Surrogate-model predictions

- polar orthorhombic HfO2 in Pca2_1, Y–W complex (Y_Hf–W_Hf): ML-predicted HSE complex binding energy (isolated defects minus complex) for neutral pair from neutral constituents 3.15 eV